Surrogate-model predictions

Formula  Space group  Case  Functional  Remark  Result
monoclinic HfO2  P21/c  P on Hf's site next to interstitial N  ML-predicted HSE06  shallow levels aren't counted  E(2+/0) - E_VBM 2.3 eV
wurtzite GaN  P63mc  molybdenum–iron defect pair (Mo_Ga–Fe_Ga)  ML-estimated HSE06  shallow levels aren't counted  E(0/−) - E_VBM 2.94 eV
h-BN  -  yttrium–chlorine defect pair (Y_B–Cl_N)  surrogate HSE06  -  association energy (EF at the VBM, energy released on pairing) 0.47 eV
ZrO2  P21/c  Ni migration by the interstitial mechanism, monoclinic, charge +1  estimated r2SCAN  -  migration barrier 2.54 eV
B4 ZnO  -  cadmium–silver defect pair (Cd_Zn–Ag_Zn)  surrogate HSE06  -  association energy (neutral pair from neutral constituents, energy released on pairing) 0.15 eV
beta-Ga2O3  C2/m  Te on O's site next to interstitial C  estimated HSE06  shallow levels aren't counted  E(6+/4+) - E_VBM 0.41 eV
wurtzite BeO  -  silicon–phosphorus defect pair (Si_Be–P_O)  ML-predicted HSE06  -  association energy ((P_O–Si_Be) (q = +1) from P_O (q = -1) + Si_Be (q = +2), energy released on pairing) 3.02 eV
theta-Al2O3  -  copper–molybdenum defect pair (Cu_i–Mo_Al)  surrogate HSE06  -  association energy (EF at the CBM, energy released on pairing) 1.25 eV
zircon-type HfSiO4  I41/amd  diffusion of interstitial sulfur, q=0  ML-r2SCAN  -  migration barrier 0.52 eV
cubic diamond (C)  -  nickel–tin defect pair (Ni_i–Sn_C)  estimated HSE06  -  association energy (neutral pair from neutral constituents, energy released on pairing) 0.55 eV
bixbyite In2O3  Ia-3  nitrogen–silicon defect pair (N_i–Si_In)  ML-HSE06  shallow levels aren't counted  E(+/0) - E_VBM 1.89 eV
hexagonal La2O3  P-3m1  copper–carbon defect pair (Cu_i–C_La)  ML-predicted HSE06  -  association energy ((C_La–Cu_i) (q = -2) from C_La (q = -3) + Cu_i (q = +1), energy released on pairing) 2.11 eV